Estimated by a model fitted to DFT

formula; space group; case; theory; result
monoclinic hafnium oxide; No. 14; vacancy-Na pair (V(O)–Na(i)); ML-HSE06 hybrid DFT; Eb for neutral defects (energy released on pairing) 1.35 eV
quartz (silica); No. 154; vacancy-Cr pair (V(Si)–Cr(i)); ML-predicted HSE06 hybrid DFT; Eb for (V(Si)–Cr(i)) (q = +1) formed from V(Si) (q = 0) + Cr(i) (q = +1) (energy released on pairing) 5 eV